Compound; Space group; System; Theory; Lattice heat conductivity [W/m-K]
trigonal TiSb₂S₆F₂; P3̄, trigonal; absolute temperature 300 K; ML-r2SCAN+rVV10; 2.74